# Values estimated by a neural network for possibly hypothetical materials (not calculations)

Crystal & Space group & Case & Method & Remark & Result \\
\hline
sillenite-type bismuth silicon oxide & - & Si self-interstitial (Si$_{\mathrm{i}}$), in the growth that favours it most & ML-r²SCAN with HSE06 band edges & further charges may be stable & formation energy with Fermi level at valence band top (charge -1) 8.51 eV \\
Cs3NaAc2Te6 & C2/m & - & ML-r²SCAN+rVV10 shifted to the HSE06 gap & - & refractive index at long wavelengths 2.34 \\
ordered Mg$_{0.5}$Cd$_{0.5}$Te & I$\bar{4}$2d & vanadium dopant on a Mg site & ML-HSE & further charges may be stable & transition level below conduction band (+1/0) 1.48 eV \\
Cu1 O12 P3 Sr1 Ti1 & P$\bar{1}$ & - & ML-r²SCAN+U & - & predicted least direct gap 1.15 eV \\
Cu3 N3 Nb2 S1 & P6$_3$/mmc & - & ML-r²SCAN+rVV10 & - & reflectance (633 nm) 41.5 % \\
Ca6N3H2Br & P-3m1 & - & ML-r²SCAN & - & electron mass (along c) 1.89 m_e \\
Ca3 Hf2 N6 Y1 & C2/m & - & ML-r²SCAN & - & universal anisotropy index 0.084 \\
Co2 Ni4 Zr1 & I4/mmm & - & ML-r²SCAN & - & states at the Fermi level 0.89 per eV per atom \\